Surrogate-model predictions

At the ML-estimated r2SCAN+rVV10 level, the tetragonal Sn (101)/hexagonal La (0001) interface shows a work of separation of 2.3 J/m².
At the ML-estimated r2SCAN+rVV10 level, Pm-3m CoAl(100) on P-31m Ta2N(0001) shows a work of separation of 6.3 J/m².
At the ML-estimated r2SCAN+rVV10 level, a Sr (111) coating on InTaO4 (010) (wolframite type) (remark: this method failed a lab check: a work of adhesion's change between two substrates) shows a work of separation of 2.4 J/m².
At the ML-estimated r2SCAN+rVV10 level, the hexagonal Tm (10-11)/tetragonal ZrO2 (101) interface (remark: this method failed a lab check: work of separation) shows a work of separation of 2.5 J/m².
According to ML-estimated r2SCAN+rVV10, the cubic NaF (100)/monoclinic TaON (100) interface has a work of separation of 0.4 J/m².
According to ML-estimated r2SCAN+rVV10, the cubic SrPd2 (111)/cubic YB12 (111) interface has a work of separation of 3.5 J/m².
At the ML-estimated r2SCAN+rVV10 level, the orthorhombic Ba2ZnAs2 (010)/SnSe (010) [Cmcm] interface shows a work of separation of 0.6 J/m².
At the ML-estimated r2SCAN+rVV10 level, P63/mmc Pt2B(0001) on I4/mmm MoSi2(110) shows a work of separation of 3.9 J/m².